Learned estimates of DFT results for known or invented materials (not calculations)

Ba3ZnW2O9 (P-3m1) by ML-r2SCAN+U (remark: without LO-TO splitting) → highest phonon wavenumber at q = 0 (without LO–TO splitting) 792 cm^-1